# Values estimated by a neural network for possibly hypothetical materials

monolayer h-BN in contact with HfTe₂ was studied in ML-r2SCAN+rVV10 with HSE06 band edges (remark: this method failed a lab check), where its E_c − E_F at the interface equals 3.75 eV.

monolayer WS₂ in contact with TiN(110) was studied in ML-r2SCAN+rVV10 with HSE06 band edges (remark: this method failed a lab check), where its E_c − E_F at the interface equals 0.32 eV.

monolayer Bi₂Te₃ in contact with VTe₂ was studied in ML-r2SCAN+rVV10 with HSE06 band edges (remark: this method failed a lab check), where its E_c − E_F at the interface equals -0.18 eV.

Within ML-r2SCAN+rVV10 with HSE06 band edges, monolayer WS₂ in contact with VN(100) (remark: this method failed a lab check) is found to have an E_c − E_F at the interface of 0.30 eV.